Task: estimate the ML-DFT-r2SCAN result for Na2Ta2WS6 (C2).
Answer: largest shear d 6.4 pC/N

Task: estimate the ML-DFT-r2SCAN result for SrTi3Ge (I4mm).
Answer: lowest plasmon 14.2 eV

Q: What does ML-r²SCAN+rVV10 give for CsLa2TlS4 (R-3m) (at 300 K)?
A: The lattice thermal conductivity (c) is 0.82 W/(m K).

Task: estimate the ML-r²SCAN+U and HSE06 result for Sr3W2O7 (Cc).
Answer: largest longitudinal e 0.56 C/m²

Q: What does ML-DFT-r2SCAN give for HfIr4Al4 (I4/mmm)?
A: The mean sound speed is 3.10 km/s.

Q: What does ML-DFT-r2SCAN give for Ca2CuGe2 (C2/m)?
A: The interband ε2 (0.5 eV) is 10.9.

Task: estimate the ML-DFT-r2SCAN result for Sr3Ir2Pd2In4 (Immm).
Answer: estimated band gap with spin-orbit coupling 0.00 eV

Q: What does ML-DFT-r2SCAN give for Mn2SbPN4 (P-1)?
A: The electron density of states mass is 1.60 m_e.